# Values estimated by a neural network for real and hypothetical materials

ML-r2SCAN meta-GGA predicts that CaCuScSeS2 in Cmcm has a predicted volume deformation potential of the minimum direct band gap of -0.84 eV.

ML-r²SCAN+rVV10 predicts that MgMn3Ge2Te6 in Cm has a predicted volume deformation potential of the minimum direct band gap of 1.67 eV.